Rough figures, taken from calculations and perturbed at random

diamond cubic Si (space group Fd-3m), Al_Si-Te_Si complex; approximate HSE06; binding energy with the Fermi level at mid-gap 1.52 eV
α-Al2O3, O vacancy with a vacancy on the O sublattice as its nearest neighbour; approximate HSE06; binding energy (positive if they attract) (v_O(-2) + v_O(0) → v_O–v_O(-2)) 1.26 eV
monoclinic ZrO2 (space group P21/c), single Ca atom replacing Zr with a single Ge atom replacing Zr as its nearest neighbour; approximate HSE06 (remark: the host may rearrange around Ca_Zr–Ge_Zr(0); the host may rearrange around Ca_Zr(0)); reaction energy gain for Ca_Zr(0) + Ge_Zr(0) → Ca_Zr–Ge_Zr(0) 0.56 eV
monoclinic HfO2, Mg on Hf's site next to Ta on Hf's site; approximate HSE06; binding energy associated with Mg_Hf(-2) + Ta_Hf(0) → Mg_Hf–Ta_Hf(-2) 0.25 eV
wurtzite GaN (space group P63mc), nearest-neighbor pair of a C_Ga substitution and a carbon atom occupying a gallium site; approximate HSE06; binding energy for C_Ga(+1) + C_Ga(+2) → C_Ga–C_Ga(+3) 1.14 eV
cubic GaAs, substitutional Si on the Ga site adjacent to Cu on the Ga sublattice; approximate HSE06; binding energy (positive if they attract) (Cu_Ga(-2) + Si_Ga(+1) → Cu_Ga–Si_Ga(-1)) 0.3 eV
wurtzite AlN (space group P63mc), S at a N site paired with Sc at an Al site; approximate HSE06; binding energy (positive if they attract) (S_N(+1) + Sc_Al(0) → S_N–Sc_Al(+1)) 0.48 eV
HfZrO4 (space group Pc), Mg on Hf's site next to Y on Zr's site, an ordered alloy; approximate HSE06; binding energy (positive if they attract) (Fermi level at the conduction band's bottom) 0.11 eV